Rough figures, taken from calculations and perturbed at random.

Applied to the H_i-H_i complex in h-BN (remark: H_i–H_i(+2) is lower with its parts further apart), approximate DFT-HSE06 gives the metastable transition level ε(+/2+) measured down from the CBM as 3.1 eV.
This section concerns the Mg_Ti-N_O complex in anatase (TiO2), whose metastable transition level ε(3+/4+) measured down from the CBM in approximate DFT-HSE06 is about 1.26 eV.
Approximate DFT-HSE06 predicts the metastable transition level ε(3-/2-) measured down from the CBM for the V_O-V_O complex in o-HfO2 (Pca2_1, #29) to be about 0.4 eV.
Entry for C on Al's site next to Zr on Al's site in alpha-Al2O3 (R-3c) (remark: C_Al–Zr_Al(0) has rearranged away from the named sites): approximate DFT-HSE06 metastable transition level ε(-/0) measured down from the CBM = about 2.38 eV.
Approximate DFT-HSE06 | the Ge_La-V_La complex in hexagonal La2O3 (remark: Ge_La–v_La can rearrange into a lower defect) | metastable transition level ε(2-/-) measured down from the CBM | about 4.13 eV
The metastable transition level ε(4+/5+) measured down from the CBM for the C_O-C_O complex in ferroelectric orthorhombic HfO2 (remark: C_O–C_O(+4) may not be converged; a level of C_O–C_O may be missing), according to approximate DFT-HSE06, is 5.22 eV.
The metastable transition level ε(+/2+) measured down from the CBM for the Cl_O-Y_Zr complex in monoclinic ZrO2 (P2_1/c, #14) (remark: the host may rearrange around Cl_O–Y_Zr(+2)), according to approximate DFT-HSE06, is about 4.33 eV.
